Surrogate-model predictions

* Pm-3m Ca3PN(100) on Cmcm SnSe(010): ML-estimated r2SCAN+rVV10 work of separation (WoS) 0.9 J/m^2
* ScGe(001) [Cmcm] deposited on LiNbO2(0001) [P6_3/mmc]: ML-estimated r2SCAN+rVV10 (remark: this method failed a lab check: work of separation) work of separation (WoS) 0.9 J/m^2
* Fm-3m ScS(100) on P63/mmc Sr(10-11): ML-estimated r2SCAN+rVV10 work of separation (WoS) 0.9 J/m^2
* Hf2Si(001) [I4/mcm] deposited on BaNb4O6(001) [P4/mmm]: ML-estimated r2SCAN+rVV10 work of separation (WoS) 3 J/m^2
* BeSe(110) [F-43m] deposited on Sr3GeO(100) [Pnma]: ML-estimated r2SCAN+rVV10 work of separation (WoS) 0.8 J/m^2
* YSi2(001) [I4_1/amd] deposited on NaBr(100) [Fm-3m]: ML-estimated r2SCAN+rVV10 (remark: this method failed a lab check: work of separation) work of separation (WoS) 0.3 J/m^2
* Au(001)/Mo-ended Mo2B(001) interface: ML-estimated r2SCAN+rVV10 (remark: this method has passed no lab check, and failed one on pairs that react) interfacial cleavage energy 3.8 J/m^2
* TbZn(100) [Pm-3m] deposited on Ta(100) [Im-3m]: ML-estimated r2SCAN+rVV10 work of separation (WoS) 3.3 J/m^2